Approximate values: calculated results with some random noise added.

The approximate HSE06 hybrid DFT value of the binding energy E$_{b}$ (energy released on pairing) for Fermi level at the host's own trapped hole's level for a H$_\text{i}$-Ga$_\text{In}$ pair in cubic In$_{2}$O$_{3}$ is 0.24 eV.
Applied to a H$_\text{i}$-Si$_\text{Al}$ pair in B3 AlAs, approximate r2SCAN meta-GGA gives the binding energy E$_{b}$ (energy released on pairing) for Si$_\text{Al}^{+1}$ + H$_\text{i}^{+1}$ -> (Si$_\text{Al}$-H$_\text{i}$)$^{+2}$ as -0.57 eV.
With approximate HSE06 hybrid DFT, the binding energy E$_{b}$ (energy released on pairing) for N$_\text{O}^{+5}$ + Si$_\text{Hf}^{0}$ -> (N$_\text{O}$-Si$_\text{Hf}$)$^{+5}$ for a Si$_\text{Hf}$-N$_\text{O}$ pair in zircon-type HfSiO$_{4}$ (remark: N_O–Si_Hf(+5) may not be converged; N_O(+5) may not be converged; the host may rearrange around N_O(+5)) is 3.29 eV.
The table lists the approximate HSE06 hybrid DFT binding energy E$_{b}$ (energy released on pairing) for E$_{F}$ at the CBM for a Na$_\text{Zn}$-Ag$_\text{Zn}$ pair in zincblende ZnS (F$\bar{4}$3m) as -0.57 eV.
Within approximate HSE06 hybrid DFT, the binding energy E$_{b}$ (energy released on pairing) for Hf$_\text{Al}^{-1}$ + Mg$_\text{Al}^{-1}$ -> (Hf$_\text{Al}$-Mg$_\text{Al}$)$^{-2}$ for Hf on Al's site next to Mg on Al's site in theta-Al2O3 (C2/m) comes to about -0.4 eV.
Approximate r2SCAN meta-GGA puts the binding energy E$_{b}$ (energy released on pairing) for Si$_\text{Al}^{+1}$ + N$_\text{i}^{-3}$ -> (Si$_\text{Al}$-N$_\text{i}$)$^{-2}$ for a N$_\text{i}$-Si$_\text{Al}$ pair in wurtzite AlN (P6$_{3}$mc) (remark: the host may rearrange around Si_Al–N_i(-2)) at 2.20 eV.
Turning to Ge on Si's site next to Si on N's site in β-Si3N4 (P63/m) (remark: Ge_Si–Si_N can rearrange into a lower defect), the approximate r2SCAN meta-GGA binding energy E$_{b}$ (energy released on pairing) for Ge$_\text{Si}^{0}$ + Si$_\text{N}^{-1}$ -> (Ge$_\text{Si}$-Si$_\text{N}$)$^{-1}$ amounts to about 2.9 eV.
In this work, the binding energy E$_{b}$ (energy released on pairing) for Al$_\text{Si}^{-1}$ + B$_\text{C}^{0}$ -> (Al$_\text{Si}$-B$_\text{C}$)$^{-1}$ for Al on Si's site next to B on C's site in 4H-SiC (P63mc) at the approximate HSE06 hybrid DFT level is about 0.69 eV.
For the binding energy E$_{b}$ (energy released on pairing) for E$_{F}$ at the CBM of a W$_\text{Hf}$-Sr$_\text{Hf}$ pair in HfZrO$_{4}$ (Pc, ordered mixed crystal) (remark: some electrons of Sr_Hf–W_Hf(-6) may be the host's own; Sr_Hf–W_Hf(-6) may not be converged; some electrons of W_Hf(-6) may be the host's own; W_Hf(-6) may not be converged; the host may rearrange around W_Hf(-6)), approximate HSE06 hybrid DFT yields about -0.32 eV.
In the case of a V$_\text{Ge}$-P$_\text{Ge}$ pair in hexagonal GeO$_{2}$ (remark: the host may rearrange around P_Ge–v_Ge(0); P_Ge–v_Ge can rearrange into a lower defect; v_Ge can rearrange into a lower defect), the binding energy E$_{b}$ (energy released on pairing) for P$_\text{Ge}^{+1}$ + V$_\text{Ge}^{-1}$ -> (P$_\text{Ge}$-V$_\text{Ge}$)$^{0}$ from approximate r2SCAN meta-GGA is 1.70 eV.
Applied to a Li$_\text{Ga}$-B$_\text{Ga}$ pair in α-GaN, approximate HSE06 hybrid DFT gives the binding energy E$_{b}$ (energy released on pairing) for E$_{F}$ at midgap as about 0.2 eV.
Entry for C on Si's site next to P on Si's site in diamond cubic Si (Fd-3m): approximate HSE06 hybrid DFT binding energy E$_{b}$ (energy released on pairing) for C$_\text{Si}^{0}$ + P$_\text{Si}^{+1}$ + e⁻ -> (C$_\text{Si}$-P$_\text{Si}$)$^{0}$ = -0.09 eV.
